Approximate values from a learned model for known or invented materials (not calculations).

F-43m GaP(110) on F-43m GaAs(111)B was studied in ML-r2SCAN+rVV10, where its interface dipole equals -0.10 eV. Within ML-r2SCAN+rVV10, P6/mmm YCu5(10-10) on P63mc ZnS(0001)B [4H polytype] is found to have an interface dipole of -1.15 eV. MoSe2 (0001)/hexagonal CdS (0001)A was studied in ML-r2SCAN+rVV10, where its interface dipole equals -0.31 eV. Within ML-r2SCAN+rVV10, Ni3Ge (100)/Mg2Si (111) is found to have an interface dipole of 2.16 eV. Cr (110)/P (010) was studied in ML-r2SCAN+rVV10, where its interface dipole equals 0.28 eV. tetragonal MoO2 (001)/NdN (100) was studied in ML-r2SCAN+rVV10, where its interface dipole equals 1.44 eV. BiOF (001)/PbSe (110) was studied in ML-r2SCAN+rVV10, where its interface dipole equals -0.32 eV. MgH2 (101)/Li2CeP2 (0001) was studied in ML-r2SCAN+rVV10, where its interface dipole equals 1.00 eV. Within ML-r2SCAN+rVV10, BaF2 (110)/Ba2ZrO4 (110), lattice match 3 is found to have an interface dipole of -1.31 eV. Ta2N (10-10)/SiO2 (100) (I-42d) was studied in ML-r2SCAN+rVV10, where its interface dipole equals -2.63 eV. SiO2 (001) (P4_12_12)/GdNbO4 (010) was studied in ML-r2SCAN+rVV10, where its interface dipole equals 2.31 eV. Te3SeO8 (001)/LaScO3 (001), lattice match 2 was studied in ML-r2SCAN+rVV10, where its interface dipole equals 0.23 eV. Within ML-r2SCAN+rVV10, Fm-3m HfO2(111) on P42/mnm NiF2(110), fit 4 is found to have an interface dipole of -1.01 eV. BaPdS2 (110)/MoSe2 (0001) was studied in ML-r2SCAN+rVV10, where its interface dipole equals -0.81 eV. Fm-3m BaTe(100) on Pna21 CdP2(100) was studied in ML-r2SCAN+rVV10, where its interface dipole equals -0.80 eV. Within ML-r2SCAN+rVV10, Ia-3 In2O3(110) on I4/mmm Sr2TiO4(001) is found to have an interface dipole of 1.98 eV. P63/mmc AlTi4N3(0001) on R-3c Ga2O3(0001) was studied in ML-r2SCAN+rVV10, where its interface dipole equals 1.27 eV. BaB2Se6 (001)/cubic GaN (110) was studied in ML-r2SCAN+rVV10, where its interface dipole equals -0.25 eV. GeSb2Te4 (0001)/Si (100) was studied in ML-r2SCAN+rVV10, where its interface dipole equals -0.17 eV. Within ML-r2SCAN+rVV10, LaYO3 (001)/TlCl (110) is found to have an interface dipole of -0.49 eV. Within ML-r2SCAN+rVV10, Cu (110)/Ca4Sb2O (001) is found to have an interface dipole of 1.59 eV. Within ML-r2SCAN+rVV10, XeIF7 (110)/Tm2O3 (100), lattice match 2 is found to have an interface dipole of 1.55 eV. Fm-3m HfO2(111) on I4/mmm OsAl2(001) was studied in ML-r2SCAN+rVV10, where its interface dipole equals 0.21 eV. Ar (111)/rhombohedral InSe (0001) was studied in ML-r2SCAN+rVV10, where its interface dipole equals -0.13 eV.